Predictions of a model fitted to DFT (not simulated directly):

We ran ML-r²SCAN on the (011) face of LuIr3Ge2 (Imma, orthorhombic) and found that its specific surface energy is 1.6 J/m².
When CsLuZnF6 (Pnma, orthorhombic) is calculated with ML-PBE0, the high-frequency relative permittivity is 2.1.
We ran ML-r²SCAN with HSE06 band edges on the point defect Al(B) in CaMgB14 (Imma, orthorhombic) (remark: further charges may be stable) and found that its donor level (0/+) above Ev is 0.4 eV.
When the (10-14) face of InGaTe16 (R-3m, rhombohedral) is calculated with ML-r²SCAN+rVV10, the work function φ is 5.0 eV.
We ran ML-r²SCAN+rVV10 on glassy 39.9Al2O3·44.8ZrO2·15.4TiO2 (remark: a learned potential made the glass) and found that its elastic modulus is 145 GPa.
When Ba3Mg2CdSn6Se18 (P21, monoclinic) is calculated with ML-r²SCAN, quasi-harmonic to first order, the r2SCAN-calculated average linear thermal expansivity at room temperature is 13 ppm/°C.
We ran ML-r²SCAN with HSE06 band edges on the YH2/diamond(001) interface (remark: this method failed a lab check) and found that its n-type Schottky barrier is 4.3 eV.
When Al3Os on amorphous Al2O3 is calculated with ML-r²SCAN (remark: a learned potential made the glass; this method failed a lab check), the effective work function (EWF) is 3.7 eV.